Learned estimates of DFT results for known or invented materials (not first-principles results):

We ran ML-r2SCAN shifted to the HSE06 gap on Cu₃Ca₃(AsO₄)₄ (P2₁/c) and found that its reciprocal dispersive power is 34.9.

When CoAs₂O₄ (P4₂/m) is calculated with ML-r2SCAN+U shifted to the HSE06 gap, the refractive index at 589 nm (E ⊥ c) is 2.04.

When NaAgSiS₃ (Cc) is calculated with ML-r2SCAN+rVV10 and r2SCAN, the vibrational frequency with the highest IR intensity is 549 1/cm.

When HfNb5Pb2 (Pbam) is calculated with ML-DFT (r2SCAN), the ħω of the lowest plasmon is 18.6 eV.

When Ti4CBi3 (P2/c) is calculated with ML-DFT (r2SCAN), the bulk modulus of elasticity is 53 GPa.

We ran ML-DFT (r2SCAN) on Mg₈In₂₃SnAs₇Rh₁₄ (R3̄m) and found that its unscreened plasma energy (minimum over polarisation directions) is 2.43 eV.

When NbDyTeO₆ (P3̄1c) is calculated with ML-DFT (r2SCAN), the Debye temperature is 401 K.

We ran ML-DFT (r2SCAN) on Ba₆SrIn₂ (C2/m) and found that its longitudinal sound velocity vL is 2.25 km s⁻¹.